Please note that all values here are machine-learned estimates of the indicated method's results, not actual calculations or measurements. Some random noise has been added.

For an interface between Zr5Si3 and Si(111) containing one F atom in an interstitial position (remark: an idealized interface), the dopant segregation energy (positive if the dopant prefers the semiconductor interior to every interface site) expected from surrogate r2SCAN is about -2.3 eV.
With exchange and correlation described by surrogate r2SCAN, the segregation energy per dopant atom for substitutional Bi on the Si site at the Er5Si3/Si(001) interface (remark: an idealized interface) is -1.1 eV.
In this work, the segregation energy (minimum dopant energy over interface sites minus its energy within the semiconductor) for the As-on-Si substitution located at the Si(111)/Hf5Ge3 (Mn5Si3 type) boundary (remark: an idealized interface) at the surrogate r2SCAN level is about -0.9 eV.
Going by surrogate r2SCAN, the segregation energy per atom (most stable interface position minus a position inside the semiconductor) for N substituting for Si at the Si(110) face beneath a layer of PtTe2 (remark: an idealized interface) should be -1.5 eV.
The predicted bulk-to-interface transfer energy (dopant energy at the best interface site minus that in the semiconductor) for the amorphous Si0.9Ge0.1O2/Si(001) interface with the Ge_Si substitutional defect (remark: an idealized interface; a learned potential made the glass), using surrogate r2SCAN, is 0.2 eV.
Within the surrogate r2SCAN approximation, the segregation energy (final minus initial energy as the dopant leaves the semiconductor interior for the best interface site) for As at a site normally held by Si at the interface of CaGe (CrB type) on Si(001) (remark: an idealized interface) takes the value -1.3 eV.
Note that the surrogate r2SCAN segregation energy (final minus initial energy as the dopant leaves the semiconductor interior for the best interface site) for Al substituting for Si at the interface between amorphous Sc0.9Hf0.1O1.55 and Si(001) (remark: an idealized interface; a learned potential made the glass) is about -1.2 eV.
Checked the surrogate r2SCAN segregation energy (minimum dopant energy over interface sites minus its energy within the semiconductor) for a single Au interstitial at the Ge(111) face beneath a layer of Zr2Rh (remark: an idealized interface) and got -2.90 eV.
For a system consisting of interstitial Sc at the interface of ZrH on Si(110) (remark: an idealized interface), the surrogate r2SCAN dopant segregation energy (positive if the dopant prefers the semiconductor interior to every interface site) is about -2.33 eV.
As for one Co atom in an interstitial position at the plane of contact between ScPd2Ga (relaxed from COD 1523491) and Ge(001) (remark: an idealized interface), the dopant segregation energy (best interface site relative to the semiconductor interior, negative if the interface is preferred) with surrogate r2SCAN comes out at about -1.60 eV.
